# Learned estimates of DFT results for known or invented materials (not calculations)

1. Lu6In2Sn3IrS6O12 in Pm, (11-1) surface, from the bulk band edges: ML-DFT-r2SCAN ionization potential 4.88 eV
2. Cs4GdSbCl12(101) surface in I41/amd, No. 141, from the bulk band edges: ML-r2SCAN+rVV10 ionization potential 6.46 eV
3. MgTe(10-10) surface in P63mc, No. 186, from the bulk band edges: ML-DFT-r2SCAN ionization potential 6.24 eV
4. NaAlTe2(110) surface in I-42d, No. 122, from the bulk band edges: ML-DFT-HSE06 ionization potential 5.76 eV
5. KF(110) surface in Fm-3m, No. 225, from the bulk band edges: ML-r2SCAN+rVV10 ionization potential 6.70 eV
6. C9H7ReCuN3O2(103) surface in P-1, No. 2, from the bulk band edges: ML-DFT-HSE06 ionization potential 5.55 eV
7. Ag2HgTiSe4(001) surface in I-42m, No. 121, from the bulk band edges: ML-DFT-HSE06 ionization potential 5.74 eV
8. ordered In0.25Ga0.75N(100) surface in P-43m, No. 215, from the bulk band edges: ML-DFT-r2SCAN ionization potential 5.35 eV
9. K-form P4N4Cl8(110) surface, from the bulk band edges: ML-DFT-HSE06 ionization potential 8.09 eV
10. CoSbS(11-23) surface in R-3c, No. 167, from the bulk band edges: ML-DFT-r2SCAN ionization potential 5.06 eV
11. Cu2CdGe3S8(22-1) surface in C2, No. 5, from the bulk band edges: ML-DFT-r2SCAN ionization potential 5.70 eV
12. CrThSe3(011) surface in Pnma, No. 62, from the bulk band edges: ML-DFT-HSE06 ionization potential 5.18 eV
13. ordered Sr0.8Ba0.2O(0001) surface in R3, No. 146, from the bulk band edges: ML-DFT-HSE06 ionization potential 3.33 eV
14. Ca3Cu2Cd2As4(10-12) surface in P-3m1, No. 164, from the bulk band edges: ML-DFT-HSE06 ionization potential 3.46 eV
15. KI4 in P21/c, (102) surface, from the bulk band edges: ML-r2SCAN+rVV10 ionization potential 6.03 eV
16. KTaO2(10-11) surface in P63/mmc, No. 194, from the bulk band edges: ML-DFT-HSE06 ionization potential 2.63 eV
17. BaGeS2(102) surface in Pmc21, No. 26, from the bulk band edges: ML-DFT-HSE06 ionization potential 4.34 eV
18. LiSm2FeO6 in P21/c, (001) surface, from the bulk band edges: ML-r2SCAN+rVV10 (remark: 4f levels left out) ionization potential 5.08 eV
19. Sr5Nb2O9(O2) in C2/c, No. 15, (20-1) facet, from the bulk band edges: ML-DFT-r2SCAN ionization potential 4.23 eV
20. K2ZnGeS4(110) surface in Pmn21, No. 31, from the bulk band edges: ML-DFT-HSE06 ionization potential 4.57 eV
21. YWN3(101) surface in Pnma, No. 62, from the bulk band edges: ML-DFT-r2SCAN ionization potential 5.30 eV
22. CuCa(MoO4)2(010) surface in P21/c, No. 14, from the bulk band edges: ML-DFT-r2SCAN ionization potential 7.51 eV
23. BaPtO3(001) surface in Pnma, No. 62, from the bulk band edges: ML-DFT-HSE06 ionization potential 5.97 eV
24. Li2HfMoO6(001) surface in Pc, No. 7, from the bulk band edges: ML-DFT-HSE06 ionization potential 8.36 eV
25. Bi2Fe2Am2O9(100) surface in Pbam, No. 55, from the bulk band edges: ML-r2SCAN+U ionization potential 4.08 eV
26. Rb2U2O7(20-1) surface in C2/m, No. 12, from the bulk band edges: ML-DFT-r2SCAN ionization potential 5.28 eV
27. SnF4(116) surface in I41/amd, No. 141, from the bulk band edges: ML-DFT-r2SCAN ionization potential 11.19 eV
28. Mg2AsBr(001) surface in I-42d, No. 122, from the bulk band edges: ML-r2SCAN+rVV10 ionization potential 5.59 eV
29. SrCaZnSbP(100) surface in Cmc21, No. 36, from the bulk band edges: ML-DFT-r2SCAN ionization potential 3.58 eV
30. Ba3PF3(10-1) surface in P21/m, No. 11, from the bulk band edges: ML-DFT-HSE06 ionization potential 2.86 eV
31. MgGaBO4(111) surface in Cmcm, No. 63, from the bulk band edges: ML-r2SCAN+U ionization potential 6.84 eV
32. KBa2NbO4(O2) in C2/c, No. 15, (201) facet, from the bulk band edges: ML-DFT-r2SCAN ionization potential 3.57 eV